{"compound": "Si0.69P0.16Mg0.15O1.93 glass", "method": "ML-r2SCAN+rVV10", "remark": "a learned potential made the glass", "density [g/cm³]": 2.35}
{"compound": "SiHfOxNy glass (Si:Hf = 68:32, O:N = 94:6)", "method": "ML-r2SCAN+rVV10", "remark": "a learned potential made the glass", "density [g/cm³]": 4.36}
{"compound": "amorphous Mg66Cu34 oxynitride with 32% N", "method": "ML-r2SCAN+rVV10", "remark": "a learned potential made the glass", "density [g/cm³]": 3.71}
{"compound": "SiWOxNy glass (Si:W = 81:19, O:N = 21:79)", "method": "ML-r2SCAN+rVV10", "remark": "a learned potential made the glass", "density [g/cm³]": 4.40}
{"compound": "amorphous As77Ga14Nb9 oxide", "method": "ML-r2SCAN+rVV10", "remark": "a learned potential made the glass", "density [g/cm³]": 4.15}
{"compound": "amorphous Ge31As22Se44Si3", "method": "ML-r2SCAN+rVV10", "remark": "a learned potential made the glass", "density [g/cm³]": 4.51}
{"compound": "SrAlOxNy glass (Sr:Al = 90:10, O:N = 68:32)", "method": "ML-r2SCAN+rVV10", "remark": "a learned potential made the glass", "density [g/cm³]": 4.18}
{"compound": "amorphous In49Al38Ga13 oxide", "method": "ML-r2SCAN+rVV10", "remark": "a learned potential made the glass", "density [g/cm³]": 5.39}
{"compound": "SiCaOxNy glass (Si:Ca = 72:28, O:N = 53:47)", "method": "ML-r2SCAN+rVV10", "remark": "a learned potential made the glass", "density [g/cm³]": 2.83}
{"compound": "amorphous Ge8Se62Mg30", "method": "ML-r2SCAN+rVV10", "remark": "a learned potential made the glass", "density [g/cm³]": 3.98}
{"compound": "Al0.48Si0.21Hf0.17Ti0.14O1.76 glass", "method": "ML-r2SCAN+rVV10", "remark": "a learned potential made the glass", "density [g/cm³]": 4.31}
{"compound": "AlHfSiOxNy glass (Al:Hf:Si = 60:28:12, O:N = 77:23)", "method": "ML-r2SCAN+rVV10", "remark": "a learned potential made the glass", "density [g/cm³]": 5.30}
{"compound": "Ge0.09Te0.26S0.65 glass", "method": "ML-r2SCAN+rVV10", "remark": "a learned potential made the glass", "density [g/cm³]": 3.43}
{"compound": "In0.34Ge0.31Zr0.19Zn0.16O1.67 glass", "method": "ML-r2SCAN+rVV10", "remark": "a learned potential made the glass", "density [g/cm³]": 5.64}
{"compound": "amorphous Zr94Mg6 oxide", "method": "ML-r2SCAN+rVV10", "remark": "a learned potential made the glass", "density [g/cm³]": 5.43}
{"compound": "SiMgOxNy glass (Si:Mg = 57:43, O:N = 59:41)", "method": "ML-r2SCAN+rVV10", "remark": "a learned potential made the glass", "density [g/cm³]": 2.86}
{"compound": "amorphous Al68Si32 oxide", "method": "ML-r2SCAN+rVV10", "remark": "a learned potential made the glass", "density [g/cm³]": 2.85}
{"compound": "Sn0.64In0.26Bi0.1O1.82 glass", "method": "ML-r2SCAN+rVV10", "remark": "a learned potential made the glass", "density [g/cm³]": 6.85}
{"compound": "Fe0.54Co0.15Ta0.05B0.26 glass", "method": "ML-r2SCAN", "remark": "a learned potential made the glass", "density [g/cm³]": 8.26}
{"compound": "Si0.76B0.2Zr0.04O1.9 glass", "method": "ML-r2SCAN+rVV10", "remark": "a learned potential made the glass", "density [g/cm³]": 2.24}
{"compound": "amorphous In57Zn35Sb8 oxide", "method": "ML-r2SCAN+rVV10", "remark": "a learned potential made the glass", "density [g/cm³]": 6.50}
{"compound": "In0.14Ge0.57Se0.29 glass", "method": "ML-r2SCAN+rVV10", "remark": "a learned potential made the glass", "density [g/cm³]": 5.30}
{"compound": "Ga0.44Al0.24Zn0.19Si0.13O1.47 glass", "method": "ML-r2SCAN+rVV10", "remark": "a learned potential made the glass", "density [g/cm³]": 4.30}
{"compound": "B0.59Al0.27Te0.14O1.57 glass", "method": "ML-r2SCAN+rVV10", "remark": "a learned potential made the glass", "density [g/cm³]": 2.85}